Estimates, from a fitted model

Columns: ML-estimated band gap energy [eV]; ML-estimated melting point [kelvin]; ML-estimated zero-frequency dielectric constant; ML-estimated high-frequency permittivity
ZnScSbTe 0.52, 1385, 21, 12
Ag2CoSnS4 1.5, 1087, 10, 7.3
Co0.99Ba0.01PdF6 1.9, 781, 6.3, 3.6
Ba2Sr(LaO3)2 4.7, 2108, 31, 3.9
BaCuSb0.94Bi0.06Se3 1.4, 1032, 20, 9
Ca0.4Pb0.6O 3.0, 1389, 17, 5.1
Nb1.96V0.04Tl3AgSe12 1.0, 892, 20, 9
AgBS2O8 5.1, 733, 6.1, 2.6